Fddd RuAl₂(001)/F-43m TiPtGe(110) by ML-r2SCAN+rVV10 with HSE06 band edges => valence offset (film less substrate) 0.79 eV